Estimated by a model fitted to DFT

formula & symmetry & case & functional & remark & result \\
\hline
HfZrO4 & Pc & C on O's site next to Sr on Hf's site, an ordered alloy & surrogate HSE06 & shallow levels aren't counted & transition level above valence band (-2/-4) 3.9 eV \\
zinc-blende InP & F-43m & Y on In's site next to interstitial P & estimated HSE06 & - & binding energy (positive if they attract) (between neutral defects) 0.31 eV \\
cubic In2O3 & - & Cu-Be pair (Cu_{i}–Be_{In}) & estimated HSE06 & - & binding energy (positive if they attract) (Be_In(-1) + Cu_i(+1) → Be_In–Cu_i(0)) 1.3 eV \\
bixbyite Y2O3 & - & Ta-O pair (Ta_{Y}–O_{Y}) & surrogate HSE06 & shallow levels aren't counted & transition level above valence band (-2/-3) 4.83 eV \\